Estimates, from a fitted model

For each compound: ML-estimated enthalpy of formation ΔH_f [eV/at.]; ML-estimated Debye characteristic temperature [K]
ytterbium tungsten oxide (Yb2W5O13): -2.50, 377
praseodymium osmium sulfide (Pr2Os2S7): -1.27, 295
CoBi: 0.10, 244
IrCd intermetallic: 0.07, 248
AgSn5 intermetallic: -0.01, 164
potassium hexabromopalladate(IV): -1.12, 142
zinc cadmium oxide (Zn0.44Cd0.56O): -1.50, 350
manganese boride (MnB6): -0.21, 1155
Ge2Rh: -0.41, 340
cerium silicide (Ce5Si3): -0.72, 222
magnesium copper fluoride (Mg0.3Cu1.7F5): -1.94, 362
NbTa2: -0.04, 256
Rb3BiBr6: -1.48, 119
FeDyI3Br3: -1.17, 119
Zn2Te3S8: -0.28, 207
MnAg: 0.02, 266